Estimates, from a fitted model

# ML-estimated average volume per atom [Å^3]
Eu3P2S8 = 23.9
K2NaVO4 = 16.27
Rb2SrS2 (Pnma) = 33.5
Cs3GdV2O8 = 19.38
Ge2P2S = 21.5
LuSiPd = 17.54
Rb0.8Na0.2H = 24.7
H9PdI3Br2O5 = 16.21
MgFe2Cu = 13.63
Ba3As3ClO10 = 17.23
V4Ag3S8 (Cm, no. 8) = 17.13
Li3Ta6Zn7 = 15.45
Ba2Y3Ge3O12Cl = 15.59
KTe3H12C2 = 15.27
VCu1.8Ba0.2HO5 = 11.26
Li2HgCl4 = 22.1
LaFe4Sb11.94Ge0.06 = 22.4
NiGa3Mo = 14.60
Rb3Bi2Cl9 = 32.0
Ag2HgGeS4 = 22.7
NdAg4C6N2O7 = 14.70
Ta1.5Nb0.5CrO6 = 11.35
KGd(WS4)2 = 25.0
Rb2LiGaAs2 = 26.9
V(H2CaO4)2·2H2O = 9.48
Sr2BiN2F = 19.17
Fe1.9Cr0.1BP3O12 = 11.55
Cs2Be3As4O14 = 14.87
Cr2AsO2 = 12.73
Na2BiO3 = 13.81
Mn4SiSn13O13 (P-1, no. 2) = 18.89
SbPF8 = 15.42